Machine-learning estimates, not calculations

α-quartz SiO2 [P3221], single Ge atom replacing Si adjacent to one Be atom in place of a host Si atom; surrogate HSE06; binding energy of the complex formed via Be_Si(-2) + Ge_Si(0) → Be_Si–Ge_Si(-2): 0.14 eV
α-Al2O3 [R-3c], Te in place of one O atom paired with a Cu atom at an interstitial site; ML-HSE06; binding energy (positive if they attract) (Te_O(0) + Cu_i(+1) → Te_O–Cu_i(+1)): 0.64 eV